Surrogate-model predictions

[surrogate HSE06] Si2N2O (Cmc21), Be replacing a Si atom next to Ge on the Si site: stabilization energy of the pair in Be_Si(-2) + Ge_Si(0) → Be_Si–Ge_Si(-2) = 0.12 eV
[ML-estimated HSE06] anatase TiO2, Ba on Ti's site next to interstitial C: binding energy (attraction positive) for Ba_Ti(-2) + C_i(+1) → Ba_Ti–C_i(-1) = 0.53 eV